Neural-network predictions for known or invented materials (not first-principles results):

Compound  Space group  System  Theory  Remark  Result
monoclinic In5Se8  C2/c, no. 15  -  ML-r²SCAN+rVV10  -  shear modulus 12.9 GPa
Hf5Zr2N8  Cmcm  -  ML-r2SCAN  -  predicted band gap 0.00 eV
TlBi2CuS4  Cmc21  P on S's site  ML-r²SCAN with HSE06 band edges  further charges may be stable  transition level above valence band (0/-1) 0.07 eV
tetragonal Ti6Nb14Fe12Ni3Mo3  P4mm, no. 99  -  ML-r2SCAN  -  bulk modulus 169 GPa